Estimated by a model fitted to DFT

## β′-NbRu(110)/trigonal Sc$_2$C(0001) junction
estimated r2SCAN+rVV10 results
ideal work of separation (W$_{sep}$): 3.45 J m⁻²

## orthorhombic Ca$_2$SnO$_4$(010)/orthorhombic Ag$_2$SO$_4$(001) junction
estimated r2SCAN+rVV10 results
ideal work of separation (W$_{sep}$): 1.07 J m⁻²

## orthorhombic Nb$_5$B$_6$(010)/wolframite InNbO$_4$(010) junction
estimated r2SCAN+rVV10 results
remark: this method failed a lab check: work of separation
ideal work of separation (W$_{sep}$): 3.15 J m⁻²

## P213 PtAl(111) on P-3m1 ZrSe2(0001)
estimated r2SCAN+rVV10 results
remark: this method failed a lab check: work of separation
ideal work of separation (W$_{sep}$): 1.19 J m⁻²

## P4/nmm ZrS(001) on I4/mmm Hf3Te2(001)
estimated r2SCAN+rVV10 results
ideal work of separation (W$_{sep}$): 0.74 J m⁻²

## Pm-3m ThTe(100) on Im-3m Ra(110)
estimated r2SCAN+rVV10 results
ideal work of separation (W$_{sep}$): 1.22 J m⁻²

## CsCl-type SmRh(100)/hexagonal Re(10$\bar{1}$1) junction
estimated r2SCAN+rVV10 results
ideal work of separation (W$_{sep}$): 4.7 J m⁻²

## tetragonal MnPd(110)/tetragonal AlInP$_2$(100) [zincblende (110)] junction
estimated r2SCAN+rVV10 results
remark: this method failed a lab check: work of separation
ideal work of separation (W$_{sep}$): 1.93 J m⁻²

## Fm-3m PaN(111) on Pm-3m TmAu(110)
estimated r2SCAN+rVV10 results
ideal work of separation (W$_{sep}$): 2.71 J m⁻²

## P4/mbm RbAlF4(001) on Pcca BiGaO3(100)
estimated r2SCAN+rVV10 results
ideal work of separation (W$_{sep}$): 0.36 J m⁻²

## Pnma Co2Si(100) on Pm-3m HfRu(100)
estimated r2SCAN+rVV10 results
ideal work of separation (W$_{sep}$): 5.95 J m⁻²

## monoclinic Hf$_2$Te(001)/rhombohedral Ge$_4$As$_2$Te$_7$(0001) junction
estimated r2SCAN+rVV10 results
remark: this method failed a lab check: work of separation
ideal work of separation (W$_{sep}$): 0.84 J m⁻²